# Approximate values from a learned model for materials that may not exist

Ag8 Ir1 S8 (Fm-3m) by ML-DFT-r2SCAN -> shear modulus 17 GPa
Ag5 Au1 Ga2 (Immm) by ML-DFT-r2SCAN -> plasma frequency 6.9 eV
As3 Fe2 S12 Sr1 (Pbca) by ML-r²SCAN+U and HSE06 -> static dielectric constant 10
Ca1 I12 Rb6 Sr2(11-20) surface (R-3) by ML-DFT-r2SCAN -> ionization energy 5.7 eV
Os1 Si1 Zr1(231) surface (Ima2) by ML-DFT-r2SCAN -> surface energy 2.4 J/m2
ordered BaSn1.5Si0.5O5 (P2_1) by ML-DFT-r2SCAN -> electronic permittivity by r2SCAN 3.5
Ge1 Na1 Sb1 (P6_3mc) by ML-DFT-r2SCAN -> static dielectric constant 16
Be1 Cu2 Ge1 Te4(110) surface (I-4) by ML-r²SCAN+rVV10 -> surface energy 0.6 J/m2
amorphous Zr56Al37Te7 oxide by ML-DFT-r2SCAN (remark: a learned potential made the glass) -> static dielectric constant 18
Ba2 Hf1 O1 S3 (I4/mmm) by ML-DFT-r2SCAN -> formation energy -2.6 eV/atom
Al1 Au1 Gd1(11-24) surface (P6_3/mmc) by ML-DFT-r2SCAN -> work function 3.5 eV
amorphous niobium strontium oxynitride (Sr/(Nb+Sr) = 0.17, N/(N+O) = 0.23) by ML-r²SCAN+rVV10 (remark: a learned potential made the glass) -> formation energy -2.6 eV/atom
R-3 NiTiO3 (10-11)/P-4m2 AlInP2 (112) [zincblende (110)] interface by ML-r²SCAN+rVV10 with HSE06 band edges -> valence offset (film less substrate) -2.1 eV
CrP2 on 4H-SiC(000-1) by ML-r²SCAN with HSE06 band edges (remark: this method failed a lab check) -> electron barrier 1.3 eV
amorphous Ge20Sb15Te11Se54 by an ML model of a learned potential -> density 4.7 g/cm³
single-layer phosphorene in contact with Zr (0001) by ML-r²SCAN+rVV10 with HSE06 band edges (remark: this method failed a lab check) -> electron barrier 0.8 eV